P-3m1 HfSe2(0001) on F-43m BSb(110) / ML-r²SCAN+rVV10 / minimum distance across the interface d_min: 3.33 Å
Sc3Ga (P63/mmc) / ML-r²SCAN / maximum ρλ over the transport axes: 24.9 ×10⁻¹⁶ Ω m²
Ga2NTm4 (I4/mmm), neutral point defect V_{Ga} / ML-r²SCAN (remark: 4f moments left out) / vacancy-induced change in total magnetic moment: -0.003 Bohr magnetons
marcasite-type CrSb2 / ML-r²SCAN / estimated band-gap energy (incl. SOC): 0.00 eV